The following values are all machine-learning estimates of the named functional's results, rather than calculations or measurements. Some random noise has been added.

Surrogate HSE06 pairing energy (isolated neutral defects minus neutral pair, positive if bound) for the Fe interstitial immediately neighbouring an interstitial Fe atom in bulk hexagonal BN: 2.0 eV.
The surrogate r2SCAN functional places the interfacial work of separation for Zn(0001) on B-ended W2B(001) (CuAl2 structure) with 9.7e14 atoms/cm² of C trapped beneath the film (remark: not checked against measurements) at 1.0 J/m².
With exchange and correlation described by surrogate r2SCAN, the segregation energy (minimum dopant energy over interface sites minus its energy within the semiconductor) for Sb occupying one Si site in the interfacial region of amorphous HfSiO4/Si(001) (remark: an idealized interface; a learned potential made the glass) is -0.51 eV.
For reference, the surrogate r2SCAN+rVV10 relaxed film-substrate work of separation for Nb2O5(111) (B-type pentoxide structure) covered first with 8.9e14 F atoms per square centimetre and then with Pt(111) (remark: this method failed a lab check: a work of adhesion's change between two substrates) is about 1.08 J/m2.
Surrogate HSE06 interstitial-to-cluster binding energy for the F_i defect trapped by a monovacancy with two Zn substituted in its first shell in silicon (remark: all defects neutral): about 3.03 eV.
Question: For the O monovacancy immediately neighbouring the As-on-O substitution in MgO (remark: all defects neutral), what is the pair binding energy in surrogate HSE06? Answer: 3.5 eV.
Note on Sb occupying one Ga site next to the As monovacancy in In0.5Ga0.5As, with In and Ga in alternate (001) planes (the real alloy is mostly random): association energy (energy released on pairing, with all species neutral) with surrogate HSE06 is 1.7 eV.
For Bi(0001) in contact with WO3(-101) (monoclinic tungsten trioxide structure) across an interface containing O at a dose of 2.6e14 cm^-2 (remark: this method failed a lab check: a work of adhesion's change between two substrates), the surrogate r2SCAN+rVV10 relaxed film-substrate work of separation is 0.39 J/m².
For a single Ru interstitial and a single F interstitial in adjacent positions in the rutile TiO2 lattice, the pair binding energy (neutral charge states, negative if unbound) expected from surrogate HSE06 is 2.95 eV.
With surrogate r2SCAN, the relaxed work of separation (impurity left on the energetically preferred surface) for an interface holding 1.2e15 atoms/cm² of F between NiAl(110) and Y-ended aluminium diboride-type YB2(11-21) (remark: not checked against measurements) is about 0.54 J/m².
For a system consisting of ZrO2(100) (polar orthorhombic hafnia structure) coated with Ni(111), with Ti at a coverage of 1/3 ML at the boundary (remark: this method failed a lab check: a work of adhesion's change between two substrates), the surrogate r2SCAN+rVV10 relaxed work of separation (impurity left on the energetically preferred surface) is 2.9 J/m².
At the surrogate r2SCAN+rVV10 level, the work of separation after relaxation for the Sb(0001)/B-ended aluminium diboride-type ScB2(11-21) junction incorporating Cl impurities at 1.3e15 cm⁻² (remark: this method has passed no lab check, and failed one on pairs that react) is about 0.84 J/m².
For the pair binding energy (energy of the isolated neutral defects minus that of the neutral pair) for the Ag_i defect as a nearest neighbour of interstitial Mo in zinc-blende GaAs, the surrogate HSE06 value is 0.3 eV.
